These calculated values have been blurred a little, so none is exact

[approximate HSE06 hybrid DFT] α-quartz silicon dioxide, pair made of an interstitial Na atom and a Mg substitutional on Si (remark: the host may rearrange around Mg_Si–Na_i(+2); the host may rearrange around Mg_Si(+1); a lower state of Mg_Si(+1) may be missing): pairing energy (Mg(Si)[+] + Naᵢ[+] ⇌ (Mg(Si)–Naᵢ)[2+], energy cost of separating the pair) = 0.37 eV
[approximate HSE06 hybrid DFT] 2H-tungsten diselenide (space group P6₃/mmc), pair made of a vacant Se site and a Nb substitutional on W: pairing energy (EF = Ev + Eg/2, energy cost of separating the pair) = 0.17 eV
[approximate HSE06 hybrid DFT] wurtzite zinc(II) oxide (space group P6₃mc), pair made of a vacant O site and a Sn substitutional on Zn (remark: Sn_Zn–v_O(+4) may not be converged): pairing energy (Sn(Zn)[2+] + Va(O)[2+] ⇌ (Sn(Zn)–Va(O))[4+], energy cost of separating the pair) = -2.37 eV
[approximate HSE06 hybrid DFT] magnesia (space group Fm3̄m), pair made of an interstitial H atom and a Ti substitutional on Mg: pairing energy (n-type limit, EF = Ec, energy cost of separating the pair) = 1.01 eV
[approximate HSE06 hybrid DFT] A-type lanthanum(III) oxide, pair made of a Si substitutional on La and a N substitutional on O: pairing energy (EF = Ev + Eg/2, energy cost of separating the pair) = 0.58 eV
[approximate HSE06 hybrid DFT] 4H-silicon carbide, pair made of a Si-on-C antisite and a Ga substitutional on Si (remark: Ga_Si–Si_C can rearrange into a lower defect): pairing energy (Ga(Si)[-] + Si(C)[+] ⇌ (Ga(Si)–Si(C))[0], energy cost of separating the pair) = 0.78 eV
[approximate HSE06 hybrid DFT] C (space group Fd-3m), N on C's site next to N on C's site: pairing energy (N(C)[0] + N(C)[+] ⇌ (N(C)–N(C))[+], energy cost of separating the pair) = 1.46 eV
[approximate HSE06 hybrid DFT] dicopper oxide (space group Pn3̄m), pair made of a vacant O site and a Mg substitutional on Cu (remark: Mg_Cu–v_O(0) has rearranged away from the named sites): pairing energy (Mg(Cu)[0] + Va(O)[0] ⇌ (Mg(Cu)–Va(O))[0], energy cost of separating the pair) = 0.43 eV
[approximate HSE06 hybrid DFT] cubic cadmium telluride, pair made of an In substitutional on Cd and an In substitutional on Cd: pairing energy (In(Cd)[+] + In(Cd)[+] ⇌ (In(Cd)–In(Cd))[2+], energy cost of separating the pair) = -0.21 eV
[approximate HSE06 hybrid DFT] cubic yttrium(III) oxide, pair made of a vacant O site and a Si substitutional on Y: pairing energy (Si(Y)[-] + Va(O)[0] ⇌ (Si(Y)–Va(O))[-], energy cost of separating the pair) = 0.88 eV
[approximate HSE06 hybrid DFT] IGZO (space group P2/m), oxygen divacancy, ordered mixed crystal: pairing energy (Va(O)[0] + Va(O)[2+] ⇌ (Va(O)–Va(O))[2+], energy cost of separating the pair) = 0.66 eV
[approximate HSE06 hybrid DFT] diamond-cubic germanium, pair made of S on a lattice site and C on a lattice site: pairing energy (p-type limit, EF = Ev, energy cost of separating the pair) = 0.57 eV